ML estimates for possibly hypothetical materials (not first-principles results)

With ML-r2SCAN meta-GGA, we obtain for LaIrC (space group R32) a speed of sound (transverse waves) of 1.89 km/s.

With ML-r2SCAN meta-GGA, we obtain for La3B5O12 (space group Pmna) a speed of sound (transverse waves) of 4.30 km/s.